C20H22O4 in C2, monoclinic, (10-1) slab, from the bulk band edges; ML-r2SCAN+U; ionisation energy 5.63 eV
Mg2Pu3O8 in C2/m, monoclinic, (100) slab, from the bulk band edges; ML-r²SCAN; ionisation energy 4.64 eV
MnSbO3 in Pnma, orthorhombic, (100) slab, from the bulk band edges; ML-HSE06; ionisation energy 5.61 eV
Sr2NBr in R-3m, (0001) surface, from the bulk band edges; ML-r²SCAN; ionisation energy 5.39 eV
FrTiPo2 in C2/c, (010) surface, from the bulk band edges; ML-HSE06; ionisation energy 4.16 eV
ZnBe2Se3 in Cc, (10-1) surface, from the bulk band edges; ML-r²SCAN; ionisation energy 6.01 eV
Rb3NaGeO4 in P21/c, monoclinic, (010) slab, from the bulk band edges; ML-HSE06; ionisation energy 4.10 eV
Fe2OCl2 in Fddd, (011) surface, from the bulk band edges; ML-HSE06; ionisation energy 6.30 eV
SrB2S4 in Cc, monoclinic, (010) slab, from the bulk band edges; ML-r²SCAN; ionisation energy 6.01 eV
SrFe2OS2 in Pmmn, orthorhombic, (012) slab, from the bulk band edges; ML-r²SCAN; ionisation energy 4.44 eV
GeO2 in Cc, monoclinic, (010) slab, from the bulk band edges; ML-r²SCAN; ionisation energy 9.83 eV
Ca2In2O5 in Cc, monoclinic, (010) slab, from the bulk band edges; ML-r²SCAN; ionisation energy 6.01 eV
Mg2CdBe2Te5 in I-4m2, (111) surface, from the bulk band edges; ML-r2SCAN+rVV10; ionisation energy 5.53 eV
Cd3CaHf2O9 in P63/mmc, hexagonal, (10-11) slab, from the bulk band edges; ML-r²SCAN; ionisation energy 5.45 eV
Ba2YSbO6 in Fm-3m, (111) surface, from the bulk band edges; ML-r²SCAN; ionisation energy 3.20 eV
Ba2Si3O8 in Amm2, orthorhombic, (001) slab, from the bulk band edges; ML-HSE06; ionisation energy 6.17 eV
Na6(PO4)2·H2O in C2/c, monoclinic, (101) slab, from the bulk band edges; ML-HSE06; ionisation energy 6.72 eV
C4H6BrCuN10 in P2/c, (010) surface, from the bulk band edges; ML-HSE06; ionisation energy 6.36 eV
Rb2Ni2MoI6Br3 in P-1, triclinic, (031) slab, from the bulk band edges; ML-r2SCAN+U+rVV10; ionisation energy 6.15 eV
Cd4ZnTe5 in I-4, tetragonal, (001) slab, from the bulk band edges; ML-HSE06; ionisation energy 5.54 eV
NaAgZnF4 in Imma, (103) surface, from the bulk band edges; ML-HSE06; ionisation energy 7.09 eV
ScFeO3 in Pmmn, orthorhombic, (101) slab, from the bulk band edges; ML-r2SCAN+U; ionisation energy 6.05 eV
MgGeP2 in Pna21, orthorhombic, (010) slab, from the bulk band edges; ML-r²SCAN; ionisation energy 5.50 eV
CsK2PuF6 in P42/nmc, tetragonal, (100) slab, from the bulk band edges; ML-r²SCAN; ionisation energy 2.78 eV
Zn2TiO4 in Fddd, orthorhombic, (110) slab, from the bulk band edges; ML-r²SCAN; ionisation energy 7.64 eV
PH5N9Br5Cs in P4/nmm, tetragonal, (100) slab, from the bulk band edges; ML-HSE06; ionisation energy 6.68 eV
ScMoO3 in R-3, (10-11) surface, from the bulk band edges; ML-HSE06; ionisation energy 5.02 eV
CsGeSe2 in C2/m, monoclinic, (010) slab, from the bulk band edges; ML-r2SCAN+rVV10; ionisation energy 4.62 eV
NbO2 in I41/a, tetragonal, (100) slab, from the bulk band edges; ML-HSE06; ionisation energy 5.01 eV
Ca2P2S6 in P21/c, (100) surface, from the bulk band edges; ML-HSE06; ionisation energy 6.69 eV
GdIrO3 in Cmcm, (112) surface, from the bulk band edges; ML-HSE06; ionisation energy 5.04 eV
AlMg4Rh2H13 in P63/mmc, hexagonal, (10-10) slab, from the bulk band edges; ML-r²SCAN; ionisation energy 3.93 eV